Machine-learning estimates, not calculations

Task: estimate the ML-estimated HSE06 result for $\mathrm{C_{O}}$–$\mathrm{Li_{Sc}}$ in cubic Sc$_2$O$_3$ [Ia$\bar{3}$, no. 206] (remark: shallow levels aren't counted).
Answer: (+5/+4) defect level above the top of the valence band 0.02 eV

Q: What does estimated HSE06 give for $\mathrm{Ni_{Si}}$–$\mathrm{C_{i}}$ in 4H-SiC [P6$_3$mc, no. 186]?
A: The E$_b$ for $\mathrm{Ni_{Si}}$′ + $\mathrm{C_{i}}^{×}$ -> ($\mathrm{Ni_{Si}}$-$\mathrm{C_{i}}$)′ (isolated defects minus complex) is 2.08 eV.

Task: estimate the ML-predicted HSE06 result for $\mathrm{Cl_{N}}$–$\mathrm{Sn_{Al}}$ in AlN.
Answer: E$_b$ for $\mathrm{Cl_{N}}^{•}$ + $\mathrm{Sn_{Al}}$′ -> ($\mathrm{Cl_{N}}$-$\mathrm{Sn_{Al}}$)$^{×}$ (isolated defects minus complex) 1.79 eV

Task: estimate the surrogate HSE06 result for $\mathrm{Pd_{Si}}$–$\mathrm{Mn_{i}}$ in Si.
Answer: E$_b$ for $\mathrm{Pd_{Si}}^{×}$ + $\mathrm{Mn_{i}}^{••}$ -> ($\mathrm{Pd_{Si}}$-$\mathrm{Mn_{i}}$)$^{••}$ (isolated defects minus complex) 0.93 eV

Q: What does ML-estimated HSE06 give for Li on Ga's site next to interstitial Cu in wurtzite GaN [P63mc]?
A: The E$_b$ for $\mathrm{Li_{Ga}}$′ + $\mathrm{Cu_{i}}^{••}$ -> ($\mathrm{Li_{Ga}}$-$\mathrm{Cu_{i}}$)$^{•}$ (isolated defects minus complex) is 2.89 eV.

Task: estimate the estimated HSE06 result for $\mathrm{La_{Ga}}$–$\mathrm{S_{O}}$ in monoclinic Ga$_2$O$_3$.
Answer: E$_b$ for Fermi level at the host's own trapped hole's level (isolated defects minus complex) 0.14 eV

Q: What does surrogate HSE06 give for Mn on Al's site next to P on O's site in θ-Al2O3 [C2/m]?
A: The E$_b$ for $\mathrm{Mn_{Al}}^{•}$ + $\mathrm{P_{O}}^{•••}$ -> ($\mathrm{Mn_{Al}}$-$\mathrm{P_{O}}$)$^{••••}$ (isolated defects minus complex) is 0.29 eV.

Q: What does ML-predicted HSE06 give for $\mathrm{Cl_{O}}$–$\mathrm{F_{O}}$ in alpha-quartz GeO$_2$ (remark: shallow levels aren't counted)?
A: The (+2/0) defect level above the top of the valence band is 3.33 eV.

Task: estimate the ML-predicted r2SCAN result for vanadium interstitial migration in rhombohedral LiTaO$_3$ (charge state +2).
Answer: migration barrier 2.22 eV

Q: What does ML-r2SCAN give for vacancy-assisted diffusion of substitutional Re on N sites in rock-salt ZrN?
A: The migration barrier is 4.02 eV.

Task: estimate the ML-estimated HSE06 result for $\mathrm{As_{Si}}$–$\mathrm{Li_{i}}$ in α-quartz SiO$_2$ (remark: shallow levels aren't counted).
Answer: (0/-2) defect level above the top of the valence band 7.29 eV

Q: What does surrogate HSE06 give for $\mathrm{N_{O}}$–$\mathrm{Te_{O}}$ in InGaZnO$_4$ [P2/m, no. 10] (ordered alloy)?
A: The E$_b$ for $\mathrm{N_{O}}^{••}$ + $\mathrm{Te_{O}}^{•}$ -> ($\mathrm{N_{O}}$-$\mathrm{Te_{O}}$)$^{•••}$ (isolated defects minus complex) is 1.7 eV.

Task: estimate the surrogate HSE06 result for Be on Zr's site next to C on Zr's site in HfZrO4 [Pc] (an ordered alloy).
Answer: E$_b$ for E$_F$ at midgap (isolated defects minus complex) 0.78 eV

Q: What does estimated HSE06 give for $\mathrm{As_{Hf}}$–$\mathrm{O_{i}}$ in m-HfO$_2$?
A: The E$_b$ for $\mathrm{As_{Hf}}^{•}$ + $\mathrm{O_{i}}^{×}$ -> ($\mathrm{As_{Hf}}$-$\mathrm{O_{i}}$)$^{•}$ (isolated defects minus complex) is 0.26 eV.

Q: What does ML-HSE06 give for $\mathrm{La_{Si}}$–$\mathrm{V_{N}}$ in β-Si$_3$N$_4$?
A: The E$_b$ for $\mathrm{La_{Si}}$′ + $\mathrm{V_{N}}^{×}$ -> ($\mathrm{La_{Si}}$-$\mathrm{V_{N}}$)′ (isolated defects minus complex) is 2.74 eV.

Q: What does ML-HSE06 give for vacancy-assisted diffusion of substitutional Sr on B sites in zinc-blende BN (charge state -4)?
A: The migration barrier is 3.61 eV.